Estimates for ideal, clean interfaces

MoP(10$\bar{1}$0) [P$\bar{6}$m2] deposited on MgSiN$_{2}$(010) [Pna2$_{1}$] by ML-estimated r2SCAN+rVV10 (remark: this method failed a lab check: work of separation) -> work of separation 1.14 J/m²
W(110) [Im$\bar{3}$m] deposited on SrGd$_{2}$O$_{4}$(100) [Pnma] by ML-estimated r2SCAN+rVV10 (remark: this method failed a lab check: work of separation) -> work of separation 1.1 J/m²